Machine-learning estimates, not calculations

Pm-3m ThRh3(111) on P-62m Pt2Ge(11-21) was studied in ML-predicted r2SCAN+rVV10, where its work of separation equals 3.54 J/m².
Within ML-predicted r2SCAN+rVV10, TiAl(110) on top of SrBi$_{2}$Ta$_{2}$O$_{9}$(100) (remark: this method failed a lab check: work of separation) is found to have a work of separation of 3.35 J/m².
Fm-3m Mg2Sn(110) on I41/a CaMoO4(112) was studied in ML-predicted r2SCAN+rVV10, where its work of separation equals 0.8 J/m².
Na(110) on top of NaBr(100) was studied in ML-predicted r2SCAN+rVV10 (remark: this method failed a lab check: work of separation), where its work of separation equals 0.19 J/m².
FePt(101) on top of NaCl(100) was studied in ML-predicted r2SCAN+rVV10 (remark: this method failed a lab check: work of separation), where its work of separation equals 0.4 J/m².
Im-3m Ta(110) on Fm-3m Li3Sb(110) was studied in ML-predicted r2SCAN+rVV10 (remark: this method failed a lab check: work of separation), where its work of separation equals 2.24 J/m².
P4/mmm Ba2Nb5O9(001) on Ima2 Sr2In2O5(100) was studied in ML-predicted r2SCAN+rVV10 (remark: this method failed a lab check: work of separation), where its work of separation equals 2.27 J/m².
Within ML-predicted r2SCAN+rVV10, RhTe(10-10) on top of LaCuOSe(102) (remark: this method failed a lab check: work of separation) is found to have a work of separation of 0.52 J/m².
I4/mmm Pt2Si(100) on I4/mmm In(001) was studied in ML-predicted r2SCAN+rVV10, where its work of separation equals 2.27 J/m².
I4/m Ti4O5(101) on Pna21 BiInO3(010) was studied in ML-predicted r2SCAN+rVV10 (remark: this method failed a lab check: work of separation), where its work of separation equals 3.53 J/m².
Within ML-predicted r2SCAN+rVV10, LaS(100) on top of Hf$_{3}$Te$_{2}$(001) is found to have a work of separation of 0.79 J/m².
Pd$_{7}$Se$_{4}$(010) on top of YbHg(110) was studied in ML-predicted r2SCAN+rVV10, where its work of separation equals 2.85 J/m².
Fe$_{4}$N(100) on top of Si(100) was studied in ML-predicted r2SCAN+rVV10 (remark: this method failed a lab check: work of separation), where its work of separation equals 4.42 J/m².
Within ML-predicted r2SCAN+rVV10, Fm-3m Ni(111) on P63/mmc Ru(10-11) is found to have a work of separation of 5.04 J/m².
Within ML-predicted r2SCAN+rVV10, P-6m2 TaN(10-11) on P63/mmc Zr3Al3C5(0001) is found to have a work of separation of 2.99 J/m².
Within ML-predicted r2SCAN+rVV10, P6322 Ni3N(10-11) on Fm-3m KH(100) (remark: this method failed a lab check: work of separation) is found to have a work of separation of 1.39 J/m².
Zr$_{5}$Si$_{3}$(0001) on top of Y$_{2}$BiO$_{2}$(101) was studied in ML-predicted r2SCAN+rVV10, where its work of separation equals 2.33 J/m².
P63mc CdS(11-20) on Pnnm OsSb2(010) was studied in ML-predicted r2SCAN+rVV10, where its work of separation equals 0.65 J/m².
SrSn(010) on top of ErMg(111) was studied in ML-predicted r2SCAN+rVV10, where its work of separation equals 1.26 J/m².
NbAu$_{2}$(11-20) on top of InP(100) was studied in ML-predicted r2SCAN+rVV10 (remark: this method failed a lab check: work of separation), where its work of separation equals 2.87 J/m².
Within ML-predicted r2SCAN+rVV10, trigonal GeO$_{2}$(10-10) on top of GaPO$_{4}$(10-10) is found to have a work of separation of 1.98 J/m².
Within ML-predicted r2SCAN+rVV10, P42/nmc ZrO2(101) on P63/mmc LiO(0001) is found to have a work of separation of 0.74 J/m².
Within ML-predicted r2SCAN+rVV10, Ti$_{3}$Se$_{4}$(11-20) on top of RbHoO$_{2}$(0001) (remark: this method failed a lab check: work of separation) is found to have a work of separation of 0.5 J/m².
CuAlSe$_{2}$(101) on top of tetragonal BaTiO$_{3}$(110) was studied in ML-predicted r2SCAN+rVV10, where its work of separation equals 1.25 J/m².
Within ML-predicted r2SCAN+rVV10, Fm-3m Co2MnSn(111) on P21/c Ba2Bi2O5(10-1) (remark: this method failed a lab check: work of separation) is found to have a work of separation of 1.7 J/m².
TiAl(110) on top of MnSb(10-10) was studied in ML-predicted r2SCAN+rVV10, where its work of separation equals 2.16 J/m².
Within ML-predicted r2SCAN+rVV10, Pm-3m Pd3Sn(100) on Pm-3m LuPd(110) is found to have a work of separation of 3.73 J/m².
Within ML-predicted r2SCAN+rVV10, Hf$_{3}$Si$_{2}$(100) on top of YB$_{4}$(001) is found to have a work of separation of 4.7 J/m².
Within ML-predicted r2SCAN+rVV10, SiC(111)A [F-43m] on top of B$_{6}$P(0001) is found to have a work of separation of 4.49 J/m².
NbSb$_{2}$(20-1) on top of Sb(0001) was studied in ML-predicted r2SCAN+rVV10, where its work of separation equals 0.58 J/m².
P4/mbm Nb3B2(111) on P-3m1 Hf2N2S(01-11) was studied in ML-predicted r2SCAN+rVV10 (remark: this method failed a lab check: work of separation), where its work of separation equals 2.68 J/m².
P213 PdGa(100) on Pmn21 AgCd2GaS4(100) was studied in ML-predicted r2SCAN+rVV10 (remark: this method failed a lab check: work of separation), where its work of separation equals 1.25 J/m².